Surrogate-model predictions

the Pt₂Si(112) [I4/mmm]/LaOF(101) [P4/nmm] interface was studied in ML-predicted r2SCAN+rVV10 (remark: this method failed a lab check: work of separation), where its work of separation equals 1 J/m².
Within ML-predicted r2SCAN+rVV10, P63/mcm Ti5Si3(10-10) on I4/mmm NbPd3(001) is found to have a work of separation of 4.5 J/m².
Fm-3m ZrN(100) on Pnma BeAl2O4(010) was studied in ML-predicted r2SCAN+rVV10 (remark: this method failed a lab check: work of separation), where its work of separation equals 1.6 J/m².
Within ML-predicted r2SCAN+rVV10, the YF₃(010) [Pnma]/YNiBi(110) [F4̄3m] interface is found to have a work of separation of 0.7 J/m².
Within ML-predicted r2SCAN+rVV10, BaF₂(111) covered by Ir(111) (remark: this method failed a lab check: a work of adhesion's change between two substrates) is found to have a work of separation of 0.6 J/m².
the CoSn₂(110) [I4/mcm]/Co₂Al₉(001) [P2₁/c] interface was studied in ML-predicted r2SCAN+rVV10, where its work of separation equals 2.2 J/m².
Within ML-predicted r2SCAN+rVV10, Fm-3m InTe(110) on I4/mmm TiGa3(001) is found to have a work of separation of 1.5 J/m².
the YIr₂(110) [Fd3̄m]/ThTe(110) [Pm3̄m] interface was studied in ML-predicted r2SCAN+rVV10, where its work of separation equals 3.8 J/m².
C2/c Cu6Sn5(001) on I4/mcm Pt3Ge(211) was studied in ML-predicted r2SCAN+rVV10, where its work of separation equals 2.7 J/m².
Within ML-predicted r2SCAN+rVV10, the CuInSe₂(101) [I4̄2d]/MgF₂(110) [P4₂/mnm] interface is found to have a work of separation of 0.5 J/m².
Within ML-predicted r2SCAN+rVV10, the SiTe₂(011̄1) [P3̄m1]/ZrGe₂(001) [Cmcm] interface is found to have a work of separation of 1.3 J/m².
the LaZn₅(101̄0) [P6/mmm]/HfSe₂(0001) [P3̄m1] interface was studied in ML-predicted r2SCAN+rVV10 (remark: this method failed a lab check: work of separation), where its work of separation equals 1.1 J/m².
Within ML-predicted r2SCAN+rVV10, Cmcm YSi(001) on P42/mnm CrO2(101) is found to have a work of separation of 3 J/m².